Output of a DFT surrogate for real and hypothetical materials:

ML-HSE06 hybrid DFT gives ordered Hf₀.₅Zr₀.₅PbO₄ (I4̄m2) an electronic dielectric constant of 5.16. ML-r²SCAN with HSE06 band edges gives AgZn on InAs(001) (remark: this method failed a lab check) a Schottky barrier Φ_n of -0.34 eV.